compound, functional, remark, average coordination number
amorphous Ge41Se59, ML-r2SCAN+rVV10, a learned potential made the glass, 2.8